# Predictions of a model fitted to DFT for materials that may not exist

A (10-11)-oriented surface of Cr2(CO3)3 in P63/m, No. 176 was studied in ML-DFT-r2SCAN, where its ionization potential equals 6.62 eV.